Properties predicted by machine learning for known or invented materials (not calculations)

CaGa2Si2O8 [P2_1, No. 4] was studied in ML-DFT (r2SCAN), where its ε_s equals 6.8.